Estimated by a model fitted to DFT

formula	functional	remark	interfacial work of separation [J/m2]
cubic Ir(100)/orthorhombic BaI2(101) interface	ML-r2SCAN+rVV10	this method failed a lab check: work of separation	1
Pm-3m HoMg(100) on I4/mmm Rb2HgO2(001)	ML-r2SCAN+rVV10	this method failed a lab check: work of separation	0.97
P21212 Pd7Se4(010) on P63/mmc Ti2InN(0001)	ML-r2SCAN+rVV10	-	4.23
orthorhombic VB(010)/tetragonal Ta2B(211) interface	ML-r2SCAN+rVV10	-	5.59
Sr(001)/rutile-type OsO2(110)	ML-r2SCAN+rVV10	this method has passed no lab check, and failed one on pairs that react	2.82
Fm-3m Cu(110) on R-3m RbLaO2(10-14)	ML-r2SCAN+rVV10	this method failed a lab check: work of separation	1.21
fcc Cu(110)/cubic HfPdSn(100) interface	ML-r2SCAN+rVV10	this method failed a lab check: work of separation	2.82
α-CaF2(110)/rhombohedral Bi2Te3(0001) interface	ML-r2SCAN+rVV10	-	0.26